Properties predicted by machine learning for materials that may not exist (not calculations)

Compound & Symmetry & Functional & Remark & Result \\
\hline
monoclinic CdLaRbTe$_3$Se$_8$S & P2$_1$/c, no. 14 & ML-r2SCAN+rVV10 & - & average volume per atom 29 A^3/atom \\
hexagonal sodium iodide (NaI) & P6$_3$mc, no. 186 & ML-HSE06 hybrid DFT & - & net magnetization 0.00 μB/atom \\
Li3InO3 & P-1 & ML-r2SCAN meta-GGA & - & estimated band gap with SOC 3.1 eV \\
Ti2ZnNiSn3 & Pmc21 & ML-r2SCAN meta-GGA & - & magnetic ordering temperature in the mean-field approximation 107 K \\
monoclinic Rb$_2$P$_2$AuI$_5$Br$_8$ & P2$_1$, no. 4 & ML-r2SCAN shifted to the HSE06 gap with spin–orbit coupling & - & coefficient of direct absorption for 589 nm light 8 per μm \\
orthorhombic Fe$_6$Ga$_4$Al$_{10}$Eu$_3$Ge$_{24}$ & Pbam, no. 55 & ML-r2SCAN meta-GGA & - & elastic constant C$_{44}$ 61 GPa \\
MoRh20Zn2B6 & Imm2 & ML-r2SCAN meta-GGA & - & calculated density 11 g/cm^3 \\
K3CuSe2 & R-3c & ML-r2SCAN+rVV10 and r2SCAN & - & dimensionless Fröhlich hole–phonon coupling constant 9 \\
K6AgBi3Au6S8 & R3m & ML-r2SCAN+rVV10 shifted to the HSE06 gap & - & optical birefringence (λ → ∞) 0.14 \\
Ge5Bi5Sb2Se8 & P-1 & ML-r2SCAN+rVV10 & - & estimated band gap with SOC 0.0 eV \\
monoclinic C$_4$H$_7$Br$_3$O & P2$_1$/c, no. 14 & ML-r2SCAN+rVV10 shifted to the HSE06 gap & - & optical birefringence (λ → ∞) 0.14 \\
Au3UPu2Te6 & C2/m & ML-r2SCAN+rVV10 & - & transport spin polarization 59 % \\
Co(0001) deposited on MoB$_2$(01−12) (rhombohedral MoB$_2$ type) & - & ML-r2SCAN+rVV10 & this method failed a lab check & metal–substrate work of adhesion W$_a$ (not exceeding 2σ_metal) 3.9 J m-2 \\
HfN(100) (Fm-3m)/MgAs$_4$(100) (P4$_1$2$_1$2) Schottky contact, coincidence cell 2 & - & ML-r2SCAN+rVV10 with HSE06 band edges & this method failed a lab check & p-type Schottky barrier height 0.6 eV \\
PtZr6N4 & Cmcm & ML-r2SCAN meta-GGA & - & calculated density 8.3 g/cm^3 \\
Sc5NaPd4 & P4/mmm & ML-r2SCAN meta-GGA & - & K 76 GPa \\